ML-r²SCAN gives glassy Si–Li–Al–O (26.8 at.% Si, 7.9 at.% Li, 3 at.% Al and 62.2 at.% O) (remark: a learned potential made the glass) a static dielectric constant of 5.0. ML-r²SCAN predicts that Al14 N15 Y1 [Cmc2_1, No. 36] has a static permittivity of 9. ML-r²SCAN predicts that Mg2Cu2Si [Immm] has an estimated band gap of 0.0 eV. ML-r2SCAN+rVV10 with HSE06 band edges gives the hexagonal NiAs(10-10)/monoclinic ZrSe3(001) interface (remark: this method failed a lab check) an electron barrier of 0.3 eV. ML-r2SCAN+rVV10 gives Ag1 Cd2 Ga1 S4 (120) [Pmn2_1, No. 31] an ionization energy of 6.0 eV. ML-r2SCAN with HSE06 band edges predicts that YPd3 deposited on CdZnTe2(001) (remark: this method failed a lab check) has an electron barrier of 0.5 eV. an ML model of a dielectric-dependent hybrid + SOC predicts that the interface of PbTiO3 with LaIn0.25Sc0.75O3, coherently strained to (001)-oriented NdScO3 (remark: this method failed a lab check) has a hole barrier from the first layer into the second of 1.1 eV. ML-r²SCAN predicts that Br1 F2 Na1 Sn1 [P2_1/m, No. 11] has an electronic permittivity of 3.3. ML-HSE predicts that La3 N8 Nb5 Ni2 Sr1 [Amm2, No. 38] has an estimated band gap of 0.0 eV. ML-r²SCAN gives Ba1 N8 O24 Sr3 [Pbam, No. 55] (at 300 K) an isotopically pure lattice thermal conductivity of 0.8 W/(m K). ML-r2SCAN+rVV10 gives Au1 H2 I1 Rb2 (110) [P4/mmm, No. 123] a surface energy of 0.2 J/m2. ML-r2SCAN with hybrid band edges predicts that amorphous ZrBeO3 on GaN (remark: a learned potential made the glass; this method failed a lab check) has an electron barrier of 1.8 eV. ML-r²SCAN gives Si1 Ta2 V1 (001) [P4_2/n, No. 86] a work function of 4.3 eV. ML-r2SCAN with HSE06's shift predicts that amorphous Hf36Se64 (remark: a learned potential made the glass; this method failed a lab check) has an estimated Tauc gap of 2.4 eV. ML-r2SCAN with HSE06's shift gives glassy SbTeSe (atomic ratio Sb:Te:Se = 21:65:14) (remark: a learned potential made the glass; this method failed a lab check) an estimated Tauc gap of 0.6 eV. ML-r²SCAN gives neutral V_Ni in Ba1 Ni4 Pd1 [F-43m, No. 216] (Ni-rich) a defect formation energy of 0.0 eV. ML-HSE06 + SOC gives the interface of InP0.0625As0.9375 with Al0.1875In0.8125As, coherently strained to (001)-oriented AlAs0.55Sb0.45 (remark: this method failed a lab check) an electron barrier from the first layer into the second of 0.2 eV. an ML model of a dielectric-dependent hybrid + SOC gives β-Al0.25In0.5Ga1.25O3/β-Al1.5In0.25Ga0.25O3 on β-Ga2O3(−201) (remark: this method failed a lab check) an electron barrier from the first layer into the second of 1.0 eV. ML-r²SCAN predicts that In6 Ir1 O12 (11-20) [R-3, No. 148] (from the bulk band edges) has an ionization energy of 5.6 eV. ML-r2SCAN+rVV10 predicts that RbGdTe2 [R-3m] has a mean electron mass of 0.6 m_e. ML-HSE predicts that Ge on Al's site in AlP [F-43m] (remark: further charges may be stable) has a transition level above valence band (0/-1) of 2.3 eV. ML-r2SCAN+rVV10 gives glassy GaSbS (atomic ratio Ga:Sb:S = 27:9:64) (remark: a learned potential made the glass) a density of 3.4 g/cm³. an ML model of a dielectric-dependent hybrid + SOC gives LaYO3/LaLuO3 on BaZrO3(001) (remark: this method failed a lab check) a hole barrier from the first layer into the second of -0.3 eV. ML-r2SCAN+rVV10 predicts that NaCl-type radium oxide (100) has an ionization energy of 2.9 eV. ML-r2SCAN+rVV10 with HSE06 band edges gives 1L-MoS2 on a Sb(0001) electrode (remark: this method failed a lab check) an electron barrier of 0.2 eV. ML-r²SCAN gives a neutral O vacancy in V5Mo3O12 [R3c] (O-rich) a defect formation energy of 5.1 eV. ML-r²SCAN gives crystalline Ir3NbN4 on top of amorphous ZrO2 (remark: a learned potential made the glass; this method failed a lab check) an effective work function of 4.3 eV. ML-r²SCAN predicts that the (331) facet of cesium telluride (Cs2Te) [Fm-3m, No. 225] has a surface energy of 0.1 J/m2. ML-r2SCAN+rVV10 predicts that tetragonal AlInP2(001) [zincblende (100)] on a cubic NbO(100) substrate, coincidence cell 2 (remark: this method failed a lab check) has a work of separation of 2.6 J/m². ML-HSE gives Cd2 Fe12 O36 Pd3 Pt3 Zn4 [P2_1/c, No. 14] an estimated band gap of 2.4 eV. ML-GGA-PBEsol gives Au1 Te2 Y6 [P-62m, No. 189] a shear modulus of 33 GPa. ML-r2SCAN with HSE06 band edges predicts that FeSn deposited on β-Ga2O3(100) (remark: this method failed a lab check) has an electron barrier of 0.7 eV.